Estimated by a model fitted to DFT

Q: What does ML-estimated r2SCAN+rVV10 give for cubic TaC(100) grown on cubic V3Sn(100)?
A: The work of separation is 3.1 J m-2.